Rough figures, taken from calculations and perturbed at random

When a missing O atom beside a Ti atom occupying a Hf site in ferroelectric orthorhombic HfO2 is calculated with approximate HSE06, the location of ε(+1/-1) above the valence band edge is 4.43 eV.